Estimated by a model fitted to DFT

Compound, Space group, Case, Functional, Result
MgO, -, "As_Mg-V_Mg pair in charge state -1, rock-salt", ML-estimated r2SCAN, diffusion barrier 2.57 eV
SiC, -, "diffusing Ta interstitials, q = +2, 3C", surrogate HSE06, diffusion barrier 1.86 eV
HfSiO4, I41/amd, "interstitial Ar in charge state 0, zircon-type", estimated HSE06, migration barrier 0.18 eV
Y3Al5O12, Ia-3d, "+3 state of mobile interstitial Sc, garnet", surrogate r2SCAN, migration barrier 1.08 eV
ZnO, P63mc, "Se migration by the vacancy mechanism, wurtzite, on O's site, paired with a vacancy of O, charge 0", estimated r2SCAN, energy barrier for diffusion (excluding formation) 2.76 eV
GaAs, F-43m, "Cl on the As site paired with a As vacancy [+3], zinc-blende", ML-predicted r2SCAN, energy barrier for diffusion (excluding formation) 2.35 eV
rutile germania, -, "interstitial vanadium diffusion, neutral", ML-r2SCAN, migration barrier 0.75 eV
Sc2O3, -, "C_O–V_O pair in the -2 charge state, bixbyite", ML-r2SCAN, rate-limiting migration barrier 3.01 eV
InGaAs2, P-4m2, "Co_i in the +3 charge state, ordered zinc-blende", surrogate HSE06, kinetic barrier to long-range diffusion 0.79 eV
AlAs, F-43m, "Ru interstitial in the 0 charge state, zinc-blende", ML-predicted HSE06, hopping barrier for long-range diffusion 1.1 eV
Si2N2O, -, "C in interstitial configuration in charge state -2, orthorhombic", estimated HSE06, migration barrier 1.94 eV
zinc-blende ZnS, -, "substitutional As on the S sublattice diffusing with a S vacancy, q = -1", ML-estimated r2SCAN, migration barrier 2.64 eV